Machine-learning estimates, not calculations

We ran estimated r²SCAN on W migration by the vacancy mechanism in SiC (P63mc) (4H, on C's site, paired with a vacancy of C, charge 0) and found that its migration barrier is 4.86 eV.
We ran surrogate r²SCAN on nitrogen interstitial migration in GaP (F-43m) (zinc-blende, charge state 0) and found that its migration barrier is 1.33 eV.
We ran surrogate r²SCAN on vacancy-assisted diffusion of substitutional arsenic on aluminum sites in Al2O3 (R-3c) (corundum, charge state -1) and found that its migration barrier is 2.54 eV.
We ran surrogate r²SCAN on vacancy-assisted diffusion of substitutional iodine on oxygen sites in GeO2 (P3_121) (α-quartz, charge state +1) and found that its migration barrier is 3.48 eV.
We ran ML-estimated r²SCAN on titanium interstitial migration in HfSiO4 (I4_1/amd) (zircon-type, charge state +1) and found that its migration barrier is 0.47 eV.
When iron interstitial migration in ZrO2 (P4_2/nmc) (tetragonal, charge state +1) is calculated with ML-r²SCAN, the migration barrier is 1.89 eV.
We ran estimated HSE on nitrogen interstitial migration in YOF (R-3m) (rhombohedral, charge state +1) and found that its migration barrier is 1.64 eV.